Learned estimates of DFT results (not first-principles results).

amorphous SiO<sub>2</sub>/Y<sub>3</sub>Cr interface by ML-r2SCAN meta-GGA (remark: a learned potential made the glass; this method failed a lab check) => EWF 3.22 eV
amorphous ZrO<sub>2</sub>/V<sub>3</sub>Ta interface by ML-r2SCAN meta-GGA (remark: a learned potential made the glass; this method failed a lab check) => EWF 3.91 eV
amorphous ZrO<sub>2</sub>/Pt<sub>3</sub>Al interface, interfacial oxygen 7 nm⁻² by ML-r2SCAN meta-GGA (remark: a learned potential made the glass; this method failed a lab check) => EWF 5.61 eV
amorphous ZrO<sub>2</sub>/crystalline Pt<sub>3</sub>MoN<sub>4</sub> interface by ML-r2SCAN meta-GGA (remark: a learned potential made the glass; this method failed a lab check) => EWF 4.44 eV
amorphous Al<sub>2</sub>O<sub>3</sub>/Co<sub>3</sub>Ba interface by ML-r2SCAN meta-GGA (remark: a learned potential made the glass; this method failed a lab check) => EWF 3.31 eV
Rh3Pd on amorphous HfO2 by ML-r2SCAN meta-GGA (remark: a learned potential made the glass; this method failed a lab check) => EWF 4.74 eV
largely disordered Y3Rh on amorphous Al2O3 by ML-r2SCAN meta-GGA (remark: a learned potential made the glass; this method failed a lab check) => EWF 3.29 eV
amorphous ZrO<sub>2</sub>/LaZn interface by ML-r2SCAN meta-GGA (remark: a learned potential made the glass; this method failed a lab check) => EWF 3.59 eV
RuW on amorphous Al2O3 by ML-r2SCAN meta-GGA (remark: a learned potential made the glass; this method failed a lab check) => EWF 4.25 eV
amorphous Al<sub>2</sub>O<sub>3</sub>/Bi<sub>3</sub>Ti interface by ML-r2SCAN meta-GGA (remark: a learned potential made the glass; this method failed a lab check) => EWF 4.23 eV
amorphous Al<sub>2</sub>O<sub>3</sub>/CuW interface by ML-r2SCAN meta-GGA (remark: a learned potential made the glass; this method failed a lab check) => EWF 4.01 eV
amorphous ZrO<sub>2</sub>/Ga<sub>3</sub>Ni interface by ML-r2SCAN meta-GGA (remark: a learned potential made the glass; this method failed a lab check) => EWF 3.93 eV
PdSi on amorphous Al2O3 with 7 O/nm² between them by ML-r2SCAN meta-GGA (remark: a learned potential made the glass; this method failed a lab check) => EWF 4.87 eV
amorphous Al<sub>2</sub>O<sub>3</sub>/W<sub>3</sub>Pt interface, interfacial oxygen 2 nm⁻² by ML-r2SCAN meta-GGA (remark: a learned potential made the glass; this method failed a lab check) => EWF 4.47 eV
amorphous HfO<sub>2</sub>/Ti<sub>3</sub>Re interface, interfacial oxygen 7 nm⁻² by ML-r2SCAN meta-GGA (remark: a learned potential made the glass; this method failed a lab check) => EWF 3.63 eV
Pt3Al on amorphous SiO2 by ML-r2SCAN meta-GGA (remark: a learned potential made the glass; this method failed a lab check) => EWF 4.87 eV
amorphous Al<sub>2</sub>O<sub>3</sub>/AlSr interface by ML-r2SCAN meta-GGA (remark: a learned potential made the glass; this method failed a lab check) => EWF 3.27 eV
largely disordered Hf3Pt on amorphous ZrO2 with 7 O/nm² between them by ML-r2SCAN meta-GGA (remark: a learned potential made the glass; this method failed a lab check) => EWF 3.56 eV
crystalline Os3Nb on amorphous HfO2 by ML-r2SCAN meta-GGA (remark: a learned potential made the glass; this method failed a lab check) => EWF 4.40 eV
crystalline Nb3MoC4 on amorphous Al2O3 by ML-r2SCAN meta-GGA (remark: a learned potential made the glass; this method failed a lab check) => EWF 4.10 eV
Tc3Rh on amorphous ZrO2 by ML-r2SCAN meta-GGA (remark: a learned potential made the glass; this method failed a lab check) => EWF 4.34 eV
amorphous Al<sub>2</sub>O<sub>3</sub>/TiN interface by ML-r2SCAN meta-GGA (remark: a learned potential made the glass; this method failed a lab check) => EWF 3.43 eV
amorphous SiO<sub>2</sub>/Sr<sub>3</sub>Ca interface by ML-r2SCAN meta-GGA (remark: a learned potential made the glass; this method failed a lab check) => EWF 2.90 eV
amorphous HfSiO<sub>4</sub>/Hf<sub>3</sub>Cu interface by ML-r2SCAN meta-GGA (remark: a learned potential made the glass; this method failed a lab check) => EWF 3.92 eV